Estimates, from a fitted model

For each compound: ML-estimated fundamental gap [eV]; ML-estimated incompressibility [gigapascals]; ML-estimated total thermal conductivity [W/(cm K)]; ML-estimated energy of formation [eV/atom]
Ag2HgSiSe4: 1.5, 47.3, 0.00328, -0.32
Sb2S1.55Se1.45: 1.4, 28.9, 0.0101, -0.27
Tl3SbTe3: 0.71, 18.1, 0.00343, -0.24
KAg4SiAs3: 0.9, 49.8, 0.0163, -0.18
Sm4Lu6Bi3H3O21: 3.3, 120, 0.0117, -2.93
LiGa(SiS3)2: 3.7, 34.6, 0.0203, -1.01
Rb2Gd4Ag4S9: 2.3, 51, 0.0082, -1.55
Cu0.413Tl0.177Ga0.575Ge0.42S2: 2.3, 46.1, 0.0114, -0.65
La3TlSiSe7: 2.1, 50, 0.0059, -1.66
Rb2La2Sb2O9: 4.0, 86, 0.0202, -2.56
Eu0.99Sr0.01S: 1.7, 60, 0.0336, -2.47
BiAgOS0.85Se0.15: 1.3, 75, 0.00473, -0.69
NaTaSe2: 1.0, 73, 0.0355, -1.09
Ba1.624Sr0.1H2.447Cl: 3.3, 31.2, 0.0171, -1.31
Ga7S10: 2.9, 47.2, 0.0288, -1.07
YMgO3 [No. 185]: 5.0, 148, 0.082, -3.36
CaTeS2O9: 4.6, 41.0, 0.0138, -1.80
V4La6Sb3Co3O28: 2.0, 119, 0.0170, -2.69
Ag2CdGeS3.78Se0.22: 2.2, 57, 0.0053, -0.43
Na3Ga3Si7S20: 3.6, 29.2, 0.0148, -0.99
Li3CaCd2Sb3: 0.73, 39.6, 0.0174, -0.62
NaBi3(ClO2)2: 3.1, 48.1, 0.0108, -1.47
Ba9B7N13: 3.1, 60, 0.0252, -1.19
Br0.9I0.1Rb: 6.5, 13.8, 0.0176, -1.99